{"formula": "NiSi₂(111)/monolayer HfSe₂ contact", "xc": "ML-r²SCAN+rVV10", "energy per unit area to separate the interface into unrelaxed slabs [J m⁻²]": 0.58}
{"formula": "IrTe₂/monolayer HfSe₂ contact", "xc": "ML-r²SCAN+rVV10", "energy per unit area to separate the interface into unrelaxed slabs [J m⁻²]": 0.28}
{"formula": "NiSi₂(111)/monolayer BiOI contact", "xc": "ML-r²SCAN+rVV10", "energy per unit area to separate the interface into unrelaxed slabs [J m⁻²]": 0.28}
{"formula": "Cu₃Au(111)/monolayer MoSSe (S side down) contact", "xc": "ML-r²SCAN+rVV10", "energy per unit area to separate the interface into unrelaxed slabs [J m⁻²]": 0.85}
{"formula": "Ni(100)/monolayer BiOBr contact", "xc": "ML-r²SCAN+rVV10", "energy per unit area to separate the interface into unrelaxed slabs [J m⁻²]": 0.70}
{"formula": "monolayer MoSSe (S side down) on Au(110)", "xc": "ML-r²SCAN+rVV10", "energy per unit area to separate the interface into unrelaxed slabs [J m⁻²]": 0.83}
{"formula": "CoSi₂(110)/monolayer ZrNCl contact", "xc": "ML-r²SCAN+rVV10", "energy per unit area to separate the interface into unrelaxed slabs [J m⁻²]": 0.26}
{"formula": "TaSe₂/monolayer MoTe₂ contact", "xc": "ML-r²SCAN+rVV10", "energy per unit area to separate the interface into unrelaxed slabs [J m⁻²]": 0.34}
{"formula": "monolayer HfS2 on As(01-12)", "xc": "ML-r²SCAN+rVV10", "energy per unit area to separate the interface into unrelaxed slabs [J m⁻²]": 0.34}
{"formula": "As(0001)/monolayer ZrS₂ contact", "xc": "ML-r²SCAN+rVV10", "energy per unit area to separate the interface into unrelaxed slabs [J m⁻²]": 0.31}
{"formula": "ZrC(100)/monolayer MoSe₂ contact", "xc": "ML-r²SCAN+rVV10", "energy per unit area to separate the interface into unrelaxed slabs [J m⁻²]": 0.56}
{"formula": "monolayer BiOCl on PdBi2", "xc": "ML-r²SCAN+rVV10", "energy per unit area to separate the interface into unrelaxed slabs [J m⁻²]": 0.27}
{"formula": "ZrSiSe/monolayer WSi₂N₄ contact", "xc": "ML-r²SCAN+rVV10", "energy per unit area to separate the interface into unrelaxed slabs [J m⁻²]": 0.31}
{"formula": "ZrC(100)/monolayer SnS contact", "xc": "ML-r²SCAN+rVV10", "energy per unit area to separate the interface into unrelaxed slabs [J m⁻²]": 0.91}
{"formula": "Al(110)/monolayer BiOBr contact", "xc": "ML-r²SCAN+rVV10", "energy per unit area to separate the interface into unrelaxed slabs [J m⁻²]": 0.31}
{"formula": "Sb(011̄2)/monolayer WSSe (Se side down) contact", "xc": "ML-r²SCAN+rVV10", "energy per unit area to separate the interface into unrelaxed slabs [J m⁻²]": 0.35}
{"formula": "Pd(111)/monolayer GeS contact", "xc": "ML-r²SCAN+rVV10", "energy per unit area to separate the interface into unrelaxed slabs [J m⁻²]": 2.32}
{"formula": "Au(100)/monolayer MoSSe (Se side down) contact", "xc": "ML-r²SCAN+rVV10", "energy per unit area to separate the interface into unrelaxed slabs [J m⁻²]": 0.73}
{"formula": "In(001)/monolayer ZrS₃ contact", "xc": "ML-r²SCAN+rVV10", "energy per unit area to separate the interface into unrelaxed slabs [J m⁻²]": 0.38}
{"formula": "Ru(112̄0)/monolayer α-In₂Se₃ (tetrahedral In down) contact", "xc": "ML-r²SCAN+rVV10", "energy per unit area to separate the interface into unrelaxed slabs [J m⁻²]": 4.91}
{"formula": "Zr(101̄0)/monolayer ZrS₂ contact", "xc": "ML-r²SCAN+rVV10", "energy per unit area to separate the interface into unrelaxed slabs [J m⁻²]": 3.34}
{"formula": "Au(100)/monolayer Bi₂Te₃ contact", "xc": "ML-r²SCAN+rVV10", "energy per unit area to separate the interface into unrelaxed slabs [J m⁻²]": 0.86}
{"formula": "Nb₂CS₂/monolayer MoSSe (S side down) contact", "xc": "ML-r²SCAN+rVV10", "energy per unit area to separate the interface into unrelaxed slabs [J m⁻²]": 0.35}
{"formula": "Pd(110)/monolayer Sb₂Te₃ contact", "xc": "ML-r²SCAN+rVV10", "energy per unit area to separate the interface into unrelaxed slabs [J m⁻²]": 2.59}
{"formula": "monolayer MoSSe (Se side down) on In(101)", "xc": "ML-r²SCAN+rVV10", "energy per unit area to separate the interface into unrelaxed slabs [J m⁻²]": 0.44}
{"formula": "graphite/monolayer GeS contact", "xc": "ML-r²SCAN+rVV10", "energy per unit area to separate the interface into unrelaxed slabs [J m⁻²]": 0.33}
{"formula": "PtTe/monolayer MoSSe (S side down) contact", "xc": "ML-r²SCAN+rVV10", "energy per unit area to separate the interface into unrelaxed slabs [J m⁻²]": 0.34}
{"formula": "ZrTe₂/monolayer MoSe₂ contact", "xc": "ML-r²SCAN+rVV10", "energy per unit area to separate the interface into unrelaxed slabs [J m⁻²]": 0.27}
{"formula": "HfSiS/monolayer MoS₂ contact", "xc": "ML-r²SCAN+rVV10", "energy per unit area to separate the interface into unrelaxed slabs [J m⁻²]": 0.30}
{"formula": "monolayer BiOBr on VSe2", "xc": "ML-r²SCAN+rVV10", "energy per unit area to separate the interface into unrelaxed slabs [J m⁻²]": 0.24}
{"formula": "1T-TaSe₂/monolayer SnS contact", "xc": "ML-r²SCAN+rVV10", "energy per unit area to separate the interface into unrelaxed slabs [J m⁻²]": 0.36}
{"formula": "Os(0001)/monolayer GeSe contact", "xc": "ML-r²SCAN+rVV10", "energy per unit area to separate the interface into unrelaxed slabs [J m⁻²]": 2.48}